Estimated by a model fitted to DFT

cubic Ti3AlN(100) on a cubic YZn(100) substrate was studied in ML-predicted r2SCAN+rVV10, where its work per unit area to separate the interface into two free surfaces equals 2.66 J/m².
trigonal Sb2Te(0001) on a tetragonal TaO2(100) substrate was studied in ML-predicted r2SCAN+rVV10, where its work per unit area to separate the interface into two free surfaces equals 0.26 J/m².
orthorhombic FeAl6(001) on a hexagonal Tm(0001) substrate was studied in ML-predicted r2SCAN+rVV10, where its work per unit area to separate the interface into two free surfaces equals 3.12 J/m².
P-3m1 Ta2C(01-11) on Cmcm NbB(010) was studied in ML-predicted r2SCAN+rVV10, where its work per unit area to separate the interface into two free surfaces equals 4.15 J/m².
Within ML-predicted r2SCAN+rVV10, rhombohedral PtCoO2(01-12) on a monoclinic NdPO4(001) substrate (remark: this method failed a lab check: work of separation) is found to have a work per unit area to separate the interface into two free surfaces of 1 J/m².
Within ML-predicted r2SCAN+rVV10, Fm-3m BaF2(110) on Fm-3m NaF(100) is found to have a work per unit area to separate the interface into two free surfaces of 0.45 J/m².
Within ML-predicted r2SCAN+rVV10, cubic LuRh2(100) on a monoclinic YTaO4(001) substrate (remark: this method failed a lab check: work of separation) is found to have a work per unit area to separate the interface into two free surfaces of 1.93 J/m².
cubic PrCd(111) on a rhombohedral NaTmS2(10-14) substrate was studied in ML-predicted r2SCAN+rVV10 (remark: this method failed a lab check: work of separation), where its work per unit area to separate the interface into two free surfaces equals 1.12 J/m².
Within ML-predicted r2SCAN+rVV10, Fm-3m LaH2(111) on F-43m AlP(111)A (remark: this method failed a lab check: work of separation) is found to have a work per unit area to separate the interface into two free surfaces of 1.78 J/m².
trigonal Ta2C(10-10) on a hexagonal Tb(10-11) substrate was studied in ML-predicted r2SCAN+rVV10, where its work per unit area to separate the interface into two free surfaces equals 4.32 J/m².
cubic LaS(100) on a hexagonal Nb3Te4(10-10) substrate was studied in ML-predicted r2SCAN+rVV10, where its work per unit area to separate the interface into two free surfaces equals 1.11 J/m².
cubic NiMnSb(110) on a cubic ZrRu(110) substrate was studied in ML-predicted r2SCAN+rVV10, where its work per unit area to separate the interface into two free surfaces equals 3.39 J/m².